In place of calculations or measurements, all entries below give a machine-learned model's estimate of what the named method would yield. Some random noise has been added.

The ML-predicted DFT-r2SCAN result for the segregation energy (minimum dopant energy over interface sites minus its energy within the semiconductor) of indium occupying one Si site at the buried interface of ScNiSi-covered Si(100) (remark: an idealized interface) is -1.2 eV.
[ML-predicted DFT-HSE06] The pair binding energy (neutral pair from neutral constituents, energy released on pairing) for P on Si's site next to vanadium on Ge's site in zinc-blende SiGe (F-43m, an ordered alloy) is about 1.45 eV.
The entry for the Os (hcp)/Si(110) interface with manganese at an interstitial site (remark: an idealized interface) records the ML-predicted DFT-r2SCAN segregation energy (minimum dopant energy over interface sites minus its energy within the semiconductor) as about -2.06 eV.
For the segregation energy per atom (most stable interface position minus a position inside the semiconductor) for substitutional magnesium on the Si site placed at the TiRh3 (relaxed from COD 1537861)-on-Si(100) interface (remark: an idealized interface), the ML-predicted DFT-r2SCAN value is about -3.62 eV.
At the ML-predicted r2SCAN+rVV10 level, the relaxed separation energy per unit area for a layer of Au(111) on a substrate of B-terminated TiB2(0001) with 1.8 atoms/nm² of oxygen sandwiched between them (remark: this method has passed no lab check, and failed one on pairs that react) is 2.3 J m-2.
The predicted impurity-modified work of separation for the TiAl(101)/baddeleyite-type HfO2(-111) interface with an amount of nitrogen equivalent to 0.90 ML (remark: not checked against measurements), using ML-predicted DFT-r2SCAN, is 1.4 J m-2.
With ML-predicted DFT-HSE06, the binding energy E_b (neutral pair from neutral constituents, energy cost of separating the pair) for Co on Ge's site next to Mo on Ge's site in diamond-cubic Ge (Fd-3m) is about 0.8 eV.
Based on ML-predicted DFT-HSE06, the interstitial trapping energy (energy before capture minus energy after, neutral charge states throughout) for the defect in diamond-cubic Ge (Fd-3m) made by adding titanium at an interstitial site to a complex of one vacancy and two Si on adjoining lattice sites is estimated at 3.6 eV.
Density functional theory with ML-predicted DFT-HSE06 puts the complex binding energy (neutral pair from neutral constituents, positive if bound) for Cl on Si's site next to interstitial Co in diamond cubic Si (Fd-3m) at 1.74 eV.
What does ML-predicted DFT-HSE06 give for the pair binding energy for neutral defects (energy released on pairing) of interstitial Al next to interstitial Mn in zinc-blende SiGe (F-43m, an ordered alloy)? 1.39 eV.
The value we adopt for the ML-predicted DFT-HSE06 binding energy for neutral defects (energy cost of separating the pair) of a Mg_Ca-V_F pair in cubic calcium fluoride (Fm-3m) is 0.7 eV.
In the ML-predicted DFT-r2SCAN description of an extra tungsten atom between lattice sites at the interface of ZrC (rock salt) on Ge(110) (remark: an idealized interface), the segregation energy (energy change on moving the dopant from inside the semiconductor to its most stable interface site) is about -3.6 eV.
Using ML-predicted r2SCAN+rVV10, we find that the work of adhesion (energy per area to part the interface into relaxed surfaces, leaving the impurity where the energy is lower) for the NiAl(110)/WSi-terminated W5Si3(110) boundary decorated with chlorine at a dose of 7.5e14 cm^-2 (remark: this method has passed no lab check, and failed one on pairs that react) is 0.4 J m-2.
Next is C on the Se site next to interstitial Sc (C_Se–Sc_i) in 2H-WSe2 (P63/mmc), where ML-predicted DFT-HSE06 puts the E_b (positive means attraction) for neutral pair from neutral constituents at about 2.59 eV.
In ML-predicted DFT-r2SCAN, the relaxed interfacial work of separation associated with Au(001) on TaN-terminated Ta2N(10-11) with boron impurities at 9.9e14 cm⁻² between them (remark: not checked against measurements) is 1.9 J m-2.
Evaluating the pair dissociation energy (energy needed to split the neutral pair into isolated neutral defects) for an adsorbed chlorine atom and one silicon atom in place of a host Se atom on neighbouring sites in monolayer MoSe2 with ML-predicted DFT-HSE06 gives 3.1 eV.
